A Lu self-interstitial in orthorhombic LuBa3F9 [Pnma, No. 62] was studied in ML-HSE06 (remark: further charges may be stable), where its transition level ε(+/0) measured from the VBM equals 7.74 eV.
Within ML-r2SCAN+rVV10, monoclinic YCs2I4Cl2 [Pc, No. 7] is found to have an estimated band gap Eg of 0.85 eV.
Within ML-r2SCAN, quasi-harmonic to first order, trigonal MnRb2TeO6 [P-3m1, No. 164] is found to have a r2SCAN-calculated average linear thermal expansivity at T = 300 K of 16.3 ppm/K.
Within ML-r2SCAN, the (210) surface of TmGaF6 [Fm-3m] (from the bulk band edges) (remark: 4f levels left out) is found to have an ionization potential of 10.59 eV.
orthorhombic TaUCsO6 [Imma, No. 74] was studied in ML-HSE06, where its estimated band gap Eg equals 3.64 eV.
Within ML-r2SCAN+rVV10, orthorhombic CuCaBaTe3 [Cmcm, No. 63] is found to have a ΔHf of -1.30 eV/atom.
the tetragonal Al2CuLiS4 (001) surface [I-4, No. 82] was studied in ML-r2SCAN+rVV10, where its surface energy σ equals 1.06 J/m^2.
Within an ML model of a dielectric-dependent hybrid + spin-orbit coupling, the β-(AlxGa1−x)2O3 (x = 0.625)/β-(AlxGa1−x)2O3 (x = 0.25) heterojunction, (001) orientation, at the in-plane lattice constant of β-Al0.75In0.25GaO3 (remark: this method failed a lab check) is found to have a valence-band offset (first layer minus the second layer) of -0.21 eV.
monoclinic CeCN2Br [P21/m, No. 11] was studied in ML-r2SCAN, where its ΔHf equals -1.27 eV/atom.
Within ML-r2SCAN+rVV10, Ni(111) on HfSi(111) (FeB structure) (remark: this method failed a lab check) is found to have a work of separation of 4.09 J/m^2.
magnesium silicon hafnium oxide glass (Si/(Mg+Si+Hf) = 0.16, Hf/(Mg+Si+Hf) = 0.03) was studied in ML-r2SCAN (remark: a learned potential made the glass), where its form. energy equals -2.87 eV/atom.
C9H16CuN2O7 [P-1] was studied in ML-r2SCAN+rVV10, where its estimated band gap Eg equals 1.76 eV.
Within ML-r2SCAN+rVV10, monolayer BiOCl on Cu3Au(111) is found to have a work per unit area to rigidly separate the interface of 0.39 J/m^2.
the CoGa/ZnS(110) contact was studied in ML-r2SCAN with HSE06 band edges (remark: this method failed a lab check), where its φBn equals 1.41 eV.
Within ML-r2SCAN, NiSb on SiGe(110) is found to have a specific interfacial energy of 0.69 J/m^2.
hexagonal Nb2Ti2Mg5C3O6 [P63/mmc, No. 194] was studied in ML-r2SCAN, where its shear modulus μ equals 153 GPa.
Within an ML model of a dielectric-dependent hybrid + spin-orbit coupling, the KxNa1−xTaO3 (x = 0.5)/KNbxSb1−xO3 (x = 0.5) heterojunction, (001) orientation, at the in-plane lattice constant of NaNbO3 (remark: this method failed a lab check) is found to have a valence-band offset (first layer minus the second layer) of 0.28 eV.
Within ML-r2SCAN+rVV10, tetragonal NpK2O2Br4 [P-4, No. 81] is found to have an electron band mass of 14.1 m_0.
the cubic potassium metaantimonate (210) surface [Fd-3m, No. 227] was studied in ML-r2SCAN, where its surface energy σ equals 1.08 J/m^2.
Within ML-r2SCAN+rVV10, monolayer HfSe2 in contact with ZrSiSe is found to have a work per unit area to rigidly separate the interface of 0.26 J/m^2.
the InxAl1−xAs (x = 0.875)/In0.6875Al0.3125As0.625Sb0.375 heterojunction, (001) orientation, at the in-plane lattice constant of In0.25Al0.75As was studied in ML-HSE06 + spin-orbit coupling (remark: this method failed a lab check), where its valence-band offset (first layer minus the second layer) equals -0.41 eV.
Within ML-HSE06, C10H10B2N4 [P21/m] is found to have an estimated band gap Eg of 4.79 eV.
an Ag(111) (Fm-3m)/Zn2PN3(100) (Cmc21) stack was studied in ML-r2SCAN+rVV10 (remark: this method failed a lab check), where its work of separation equals 1.14 J/m^2.
Within ML-r2SCAN+rVV10, triclinic Pt19H18ORu [P-1, No. 2] is found to have a ΔHf of -0.02 eV/atom.
Within ML-r2SCAN+rVV10, a ZrGe2(001) (Cmcm)/Ga2Te5(101) (I4/m) stack, lattice match 3 (remark: this method failed a lab check) is found to have a work of separation of 0.98 J/m^2.
Within ML-r2SCAN, monoclinic Ir9La6C3O4 [C2/c, No. 15] is found to have an incompressibility of 174 GPa.
The (0001) surface of Ce5Y5Zn8B2 [P-3m1] was studied in ML-r2SCAN, where its work function φ equals 2.93 eV.
Within ML-r2SCAN, trigonal Pt4AlMnHf [P3m1, No. 156] is found to have a Drude plasma frequency of 3.59 eV.
Within ML-r2SCAN, Pd5Te3 [P-43m] is found to have an orientation-averaged linear expansion coefficient α(300 K) of 13.4 ppm/K.
cubic RhCs3H6 [Fm-3m, No. 225] was studied in ML-r2SCAN, where its estimated band gap Eg equals 3.06 eV.
Within ML-r2SCAN with HSE06's shift, tantalum barium oxide glass (Ba/(Ta+Ba) = 0.18) (remark: a learned potential made the glass; this method failed a lab check) is found to have an estimated Tauc optical gap of 4.75 eV.
Within ML-r2SCAN, a dilute Fe dopant in fcc gold is found to have a solution energy relative to the elemental solute of 0.48 eV.